# Approximate values from a learned model for real and hypothetical materials (not first-principles results)

MgSiZn [Pnma, #62] / ML-r2SCAN meta-GGA / plasma frequency: 3.17 eV
Ba3Ca4N2Sn3 [C2, #5] / ML-r2SCAN meta-GGA / plasma frequency: 0.91 eV
Ag2Al24Sc [P212121, #19] / ML-r2SCAN meta-GGA / plasma frequency: 5.03 eV
Bi3In2La [Cmmm, #65] / ML-r2SCAN+rVV10 / plasma frequency: 4.73 eV
CaCuMn4N2 [P-6m2, #187] / ML-r2SCAN meta-GGA / plasma frequency: 2.10 eV
Fe2Ni8Sn [C2/m] / ML-r2SCAN meta-GGA / plasma frequency: 4.80 eV
Nd2Ni2Si [Immm] / ML-r2SCAN meta-GGA / plasma frequency: 3.30 eV
Fe3IrY2 [R-3m, #166] / ML-r2SCAN meta-GGA / plasma frequency: 3.08 eV
La4YS7 [Cm] / ML-r2SCAN+rVV10 / plasma frequency: 1.84 eV
Li3Mg16Sc6In8 [I4/mmm] / ML-r2SCAN meta-GGA / plasma frequency: 2.80 eV
Sc2PdSn [P21/m] / ML-r2SCAN meta-GGA / plasma frequency: 1.72 eV
Al3Os2 [I4/mmm, #139] / ML-r2SCAN meta-GGA / plasma frequency: 4.61 eV
SrSc3Cu8 [P3m1] / ML-r2SCAN meta-GGA / plasma frequency: 3.34 eV
NbSi9Sr4 [C2221, #20] / ML-r2SCAN meta-GGA / plasma frequency: 2.00 eV
CaCuIrSi2 [I-4m2, #119] / ML-r2SCAN meta-GGA / plasma frequency: 4.88 eV
Ba6Sc6Cr3Bi2Se5S [P3] / ML-r2SCAN+rVV10 / plasma frequency: 1.38 eV